Surrogate-model predictions

Crystal	Space group	Case	Method	Remark	Result
β-Si3N4	-	substitutional Se on the N sublattice beside La on the Si site	surrogate HSE06	shallow levels aren't counted	(0/-2) level measured from the valence band maximum 5.1 eV
rutile TiO2	-	Fe(Ti) diffusing via V(Ti), q = 0	estimated r2SCAN	-	migration barrier 1.86 eV
monoclinic HfO2	P21/c	nearest-neighbour pair of C at a site normally held by O and the Fe interstitial	estimated HSE06	-	binding energy (positive if they attract) (C_O(+4) + Fe_i(+2) → C_O–Fe_i(+6)) -0.62 eV
zinc-blende InP	-	missing phosphorus atom beside chlorine at a phosphorus site	ML-estimated HSE06	-	binding energy for E_F pinned at the valence band's top -0.82 eV
zinc-blende GaSb	-	+1 state of Mn_i	ML-estimated HSE06	-	diffusion barrier 0.39 eV
3C-SiC	-	O_C-Na_i complex	ML-estimated HSE06	-	binding energy (positive if they attract) (O_C(+2) + Na_i(+1) → O_C–Na_i(+3)) -1.01 eV
zinc-blende SiGe	F-43m	In on Ge's site next to interstitial Li, an ordered alloy	ML-estimated HSE06	-	defect-pair binding energy for In_Ge(-1) + Li_i(+1) → In_Ge–Li_i(0) 0.49 eV
InGaZnO4	P2/m	complex of As at an O site and Li substituting for Zn, an ordered alloy	ML-predicted HSE06	shallow levels aren't counted	ε(+1/0) measured down from the conduction band edge 1.06 eV
C	Fd-3m	Co_i interstitial beside S substituting for C	surrogate HSE06	-	association energy for S_C(0) + Co_i(-1) → S_C–Co_i(-1) 2.73 eV
wurtzite GaN	-	vacant nitrogen site beside a silicon atom occupying a gallium site	surrogate HSE06	shallow levels aren't counted	transition level above valence band (+2/+1) 2.43 eV
c-Si	-	Ni_i defect directly beside an interstitial Co atom	ML-predicted HSE06	shallow levels aren't counted	position of the +1/0 level above the VBM 1.02 eV
ZnTe	-	substitutional C on the Te sublattice diffusing with a Te vacancy [-2], zinc-blende	ML-predicted r2SCAN	-	migration barrier 2.16 eV